Values estimated by a neural network for materials that may not exist.

According to ML-r²SCAN, Al5Y3O12 [R3] (temperature: 300) has a direction-averaged phonon thermal conductivity of the isotopically pure crystal at room temperature from the Boltzmann transport equation with r2SCAN of 6.3 W/m-K.

According to ML-HSE, SnMoMnO6 [P1] has an electronic contribution to the dielectric constant of 5.28.

At the ML-r²SCAN level, an amorphous SiO2–HfO2 dielectric stack incorporating a layer of Gd–Zr–O with cation fractions of 50% Gd and 50% Zr (remark: a learned potential made the glass; this method failed a lab check; the HfO2 is largely crystalline) shows a threshold-voltage change (ΔVTH) of -0.257 V.

At the ML-HSE level, the F_Te defect in cubic RuTe2 (remark: further charges may be stable) shows a donor level (+/0) above Ev of 0.70 eV.

At the ML-r²SCAN level, Pd2Sr4Ba [Ima2] shows a plasma frequency ωp of 1.74 eV.

According to ML-r²SCAN, a dilute Ru solute in Ti [P63/mmc] has an E_sol relative to the pure solute element of -0.23 eV.

According to ML-HSE06+SOC, InAs0.75P0.25/Zn0.0625Mg0.9375S0.6875Te0.3125 on GaAs(001) (remark: this method failed a lab check) has a conduction band offset Ec(Zn0.0625Mg0.9375S0.6875Te0.3125) − Ec(InAs0.75P0.25) of 1.05 eV.

At the ML-r²SCAN+rVV10 with HSE06 band edges level, 1L MoS2/WSi2(110) (remark: this method failed a lab check) shows an n-type Schottky barrier of 0.50 eV.

At the ML-r²SCAN with HSE06 band edges level, the La_Sr defect in Sr5Si2N6 [C2/m] (optimal growth conditions for forming the defect) (remark: further charges may be stable) shows a defect formation energy E^f for a mid-gap Fermi level of -0.21 eV.

According to ML-HSE06+SOC, the GaSb/AlxGa1−xSb (x = 0.0625) interface, (001) orientation, at the in-plane lattice constant of GaAs0.125Sb0.875 (remark: this method failed a lab check) has a valence band offset Ev(GaSb) − Ev(Al0.0625Ga0.9375Sb) of 0.02 eV.

According to ML-r²SCAN, Ca3Sn on amorphous ZrO2 (remark: a learned potential made the glass; this method failed a lab check) has an eWF of 3.50 eV.

At the ML-r²SCAN level, La2Ga2P2Se5S2 [Amm2] shows a rigidity modulus of 20.6 GPa.

At the ML-r²SCAN level, Ru2Nd5O12 [C2/m] shows a rigidity modulus of 65 GPa.

At the ML-HSE level, Li2Sc4NbSbO12 [R3] shows an electronic contribution to the dielectric constant of 4.03.

At the ML-r²SCAN+D4 level, GaCdPS [P6_3mc] shows a compression modulus of 73 GPa.

According to ML-r²SCAN, Pt9Ni9Co2Fe8Ca [I-4] has a plasma frequency ωp of 3.74 eV.

According to ML-r²SCAN, the (101) surface of MnGa35N36 [Cm] has a surface energy per unit area of 1.82 J m⁻².

At the ML-r²SCAN level, Cu8Ge7SiO8N8 [Cm] shows a compression modulus of 98 GPa.

At the ML-r²SCAN level, Sb2Te2Se [R3m] shows an electronic dielectric permittivity εel (r2SCAN meta-GGA) of 30.1.

At the ML model of a dielectric-dependent hybrid+SOC level, the YxBi1−xGaO3 (x = 0.5)/AgTaO3 interface, (001) orientation, at the in-plane lattice constant of SrTiO3 (remark: this method failed a lab check) shows a valence band offset Ev(Y0.5Bi0.5GaO3) − Ev(AgTaO3) of 0.29 eV.

According to ML-r²SCAN, Li2Cu3Ag2Pd3 [Pnn2] has a compression modulus of 115 GPa.

At the ML-r²SCAN+rVV10 level, V(110) on NiGe(210) (MnP structure) (remark: this method failed a lab check) shows an interfacial work of separation of 3.72 J m⁻².

At the ML model of the study of a defect (r²SCAN+rVV10, against HSE06's band edges) level, interstitial H in Bi3O2S3 [I4/mmm] (remark: further charges may be stable) shows a defect formation energy at mid-gap under the most favorable growth conditions of 0.82 eV.

According to ML-r²SCAN, Ca2Ba [Fd-3m] has a plasma frequency ωp of 1.94 eV.